Estimated by a model fitted to DFT

{"formula": "wurtzite BeO", "case": "Ru diffusing interstitially, q=+2", "xc": "ML-estimated r2SCAN meta-GGA", "migration barrier [eV]": 2.09}
{"formula": "hcp Co", "case": "vacancy-assisted diffusion of substitutional Sr on Co sites", "xc": "ML-estimated r2SCAN meta-GGA", "migration barrier [eV]": 1.59}
{"formula": "4H-SiC", "case": "W diffusing interstitially, q=+4", "xc": "estimated r2SCAN meta-GGA", "migration barrier [eV]": 2.33}
{"formula": "zincblende ZnSe", "case": "vacancy-assisted diffusion of substitutional Zr on Zn sites, q=0", "xc": "surrogate r2SCAN meta-GGA", "migration barrier [eV]": 1.58}
{"formula": "monoclinic ZrO2", "case": "vacancy-assisted diffusion of substitutional Lu on Zr sites, q=-5", "xc": "surrogate HSE06 hybrid DFT", "migration barrier [eV]": 2.7}
{"formula": "wurtzite GaN", "case": "Sr diffusing interstitially, q=+2", "xc": "ML-predicted r2SCAN meta-GGA", "migration barrier [eV]": 1.11}
{"formula": "tetragonal SrTiO3", "case": "Ni diffusing interstitially, q=0", "xc": "ML-r2SCAN meta-GGA", "migration barrier [eV]": 1.31}
{"formula": "zincblende GaP", "case": "N diffusing interstitially, q=-1", "xc": "surrogate HSE06 hybrid DFT", "migration barrier [eV]": 1.57}
{"formula": "HfSiO4", "sg": "I41/amd", "case": "Mo migration by the interstitial mechanism, zircon-type, charge 0", "xc": "ML-estimated r2SCAN meta-GGA", "migration barrier [eV]": 0.93}
{"formula": "Y2O3", "sg": "Ia-3", "case": "P migration by the vacancy mechanism, bixbyite, on O's site, paired with a vacancy of O, charge +1", "xc": "ML-estimated r2SCAN meta-GGA", "migration barrier [eV]": 2.01}
{"formula": "diamond-cubic Si", "case": "N diffusing interstitially, q=0", "xc": "estimated r2SCAN meta-GGA", "migration barrier [eV]": 1}
{"formula": "diamond-cubic Ge", "case": "Ti diffusing interstitially, q=+4", "xc": "surrogate HSE06 hybrid DFT", "migration barrier [eV]": 1.17}